ML estimates for known or invented materials (not simulated directly):

We ran ML-r2SCAN+rVV10 on a neutral H-site vacancy (V$_{\mathrm{H}}$) in ordered Cs$_{0.5}$Rb$_{0.5}$H$_{6}$I$_{3}$ (P6$_{3}$/m) (H-rich) and found that its formation energy is 0.8 eV.

When a neutral Mn-site vacancy (V$_{\mathrm{Mn}}$) in Mn$_{2}$AlO$_{4}$ (Pnma) (Mn-rich) is calculated with ML-r2SCAN meta-GGA, the formation energy is 3.4 eV.